# Surrogate-model predictions for possibly hypothetical materials (not simulated directly)

| Formula | Symmetry | Case | Theory | Remark | Result |
|---|---|---|---|---|---|
| Nb on diamond(111) | - | - | ML-r2SCAN with HSE06 band edges | this method failed a lab check | n-type barrier height 4.2 eV |
| orthorhombic SrReB4 | Pmma | (012) surface | ML-RPBE | - | RPBE adsorption energy of S -2.5 eV |
| Hf9Mo4Se | P63/mmc | Se migration by the vacancy mechanism, path: the easiest | ML-r2SCAN on a learned potential's paths | - | diffusion energy barrier 3.7 eV |
| InP/ZnSTe (Te content 50%) interface grown on ZnSe(001) | - | - | ML-HSE06 + SOC | this method failed a lab check | valence band offset of the first layer with respect to the second layer 0.1 eV |
| LaGaO3/Ca0.5Pb0.5SnO3 interface grown on SrTiO3(001) | - | - | an ML model of a dielectric-dependent hybrid + SOC | this method failed a lab check | valence band offset of the first layer with respect to the second layer -0.9 eV |
| orthorhombic PNS2Cl6 | Immm | - | ML-r2SCAN+rVV10 | - | estimated band-gap energy 1.9 eV |
| ZrSiS/HfSe2 monolayer junction | - | - | ML-r2SCAN+rVV10 | - | work of separation without relaxation 0.3 J m⁻² |
| LaMoAl | Amm2 | (100) surface | ML-DFT (r2SCAN) | - | E_ads(H) from r2SCAN -0.7 eV |
| trigonal Ba2OClF | P3m1 | - | ML-r2SCAN+rVV10 | - | CBM effective mass 0.6 m0 |
| trigonal PtS2 (0001)/trigonal Ge2Sb2Te5 (0001) heterojunction | - | - | ML-r2SCAN+rVV10 with HSE06 band edges | - | valence band offset of the film with respect to the substrate -0.9 eV |
| rhombohedral PtSnSe | R3 | - | ML-r2SCAN+rVV10 | - | mh* 0.3 m0 |
| amorphous Si0.57La0.22Al0.21O0.581N0.803 | - | - | ML-r2SCAN with HSE06's shift | a learned potential made the glass; this method failed a lab check | estimated Tauc bandgap Eg 4.4 eV |
| amorphous 43.7Al2O3–34.8Ta2O5–21.4SiO2 (mol%) | - | - | ML-DFT (r2SCAN) | a learned potential made the glass | estimated bandgap with tail states 3.8 eV |
| hexagonal Cu2ThIn | P63/mmc | (10-10) surface | ML-DFT-PBEsol | - | specific surface energy 1.5 J m⁻² |
| ScPt6Sb | Fm-3m | - | ML-DFT (r2SCAN) | - | ħω_p 2.3 eV |
| tetragonal Be2SiO4 | I-4 | - | ML-r2SCAN, quasi-harmonic to first order | - | r²SCAN orientation-averaged coefficient of linear thermal expansion at 300 K 4 ppm/K |
| crystalline Sc3Ti on top of a-ZrO2, with 7 O/nm² at the interface | - | - | ML-DFT (r2SCAN) | a learned potential made the glass | ideal work of separation with unrelaxed surfaces 3.9 J m⁻² |
| amorphous 87.6SiO2–6.7Sc2O3–5.6La2O3 (mol%) | - | - | an ML model of a learned potential | - | density (d) 2.8 g/cc |
| tetragonal Sr2ZrO4 | P42/ncm | - | ML-hybrid DFT (HSE06) | - | ε∞ 3.6 |
| Ca2SeO6 | Fm-3m | - | ML-DFT (r2SCAN) | - | CBM effective mass 0.6 m0 |
| V(110) on BeAl2O4(101) (olivine structure) | - | - | ML-r2SCAN+rVV10 | this method failed a lab check | reversible work per unit area to separate the interface into two free surfaces 2.2 J m⁻² |
| trigonal FrPdIO6 | P312 | - | ML-GW (G0W0 from r2SCAN) | - | estimated band-gap energy 3.7 eV |
| In0.375Al0.5Ga0.125N/GaN interface grown on ZnO(0001) | - | - | ML-HSE06 + SOC | this method failed a lab check | conduction band offset of the second layer with respect to the first layer 0.4 eV |
| Ag with H in solid solution (600 K) | - | - | ML-DFT (r2SCAN) | - | intergranular segregation free energy 0.0 eV |
| Na2Pd2Sb | C2/c | - | ML-DFT (r2SCAN) | - | estimated band-gap energy 0.0 eV |
| amorphous In81Ca11P8 oxide | - | - | ML-r2SCAN with HSE06's shift | a learned potential made the glass; this method failed a lab check | estimated Tauc bandgap Eg 2.4 eV |
| monoclinic Tl2USnSe4 | P2/m | - | ML-r2SCAN+rVV10 | - | mh* 0.8 m0 |
| Pd (110)/PbI2 monolayer junction | - | - | ML-r2SCAN+rVV10 | - | work of separation without relaxation 1.5 J m⁻² |
| triclinic CuIn2TiO6 | P1 | at T = 300 K | ML-r2SCAN+U | - | κ_lat without phonon-isotope scattering 6 W m-1 K-1 |
| double-layer I | - | - | ML-r2SCAN+rVV10 | this method failed a lab check | energy per unit area required to separate the layers 0.23 J m⁻² |
| CuPd(110) on NaTaO3(120) (orthorhombic perovskite structure) | - | - | ML-r2SCAN+rVV10 with HSE06 band edges | - | n-type barrier height 0.5 eV |
| Cs4Pa3US12 | Im-3m | Pa on S's site, in the growth that favours it most | ML-r2SCAN+rVV10 with HSE06 band edges | further charges may be stable | defect formation energy at mid-gap 2.8 eV |